We note that TiCu2O4 has an ML-estimated energy of formation of -1.9 eV/atom.
We note that BaS2O4 has an ML-estimated bulk modulus K of 41.0 GPa.
We note that BaHgSnSe4 has an ML-estimated band gap of 2.18 eV.
We note that Os0.95Fe0.05 has an ML-estimated C_12 of 216 GPa.